Surrogate-model predictions

A complex of a S-on-O substitution and Na in an interstitial position (S_O–Na_i) in ferroelectric orthorhombic HfO2 was studied in ML-HSE06, where its binding energy of the complex (S_O^{-1} + Na_i^{-1} -> (S_O–Na_i)^{-2}, energy cost of separating the pair) equals 0.49 eV.